compound	symmetry	method	hole mass (along c) [m_e]
Ta5Mg2NaO15	P4bm	ML-r2SCAN	3.3
Pb2ClBrF2	Pca2_1	ML-r2SCAN+rVV10	2.56